Estimates, from a fitted model

compound | ML-estimated band gap [eV]
KSi2BiO6, 4.09
CrSiW0.2Te2.8, 0.32
NaSm0.59Ho0.41P2S6, 2.69
Si0.9B0.1P, 1.71
Cd2InSbO6, 2.82
NbIO4, 2.69
KZn4(BTe3)3, 1.86
Rb2AgInCl6, 3.41
Co0.94Ru0.06Cl2 (No. 166), 3.55
YCO3, 5.61
Rb2.8K0.2AlTe3, 2.67
Cu1.9Bi0.1O, 2.23
K2IrO4, 0.56
Ag2.05Mn0.98Sn0.9405Ge0.0495Se4, 1.28
CsMnB3O6, 4.64
BaNd2S4, 2.77
Nb2O13Se3.68S0.32, 3.62
Cs2CuBr2Cl2, 1.91
Cl6CuMn, 1.38
HfNF, 3.33
Sr3Bi0.86Nd0.2Br0.97O0.05, 0.62
Ta2LiTeS8W6, 0.63
KZn4Ga5Se12, 2.39
BaSb0.99Bi0.01, 0.47
Na8.8Ag0.2Bi13S24, 1.02
Ba1.4Sr0.6Tl2O5, 1.97
CsY7Se11, 1.79
B2W(PbO2)6, 2.96
Sm2MnCuO6, 1.24
Na2Ga2GeSe6, 2.57
Ag1.9Cu0.1Al2SeS3, 3.08
EuGe2O2N2, 2.27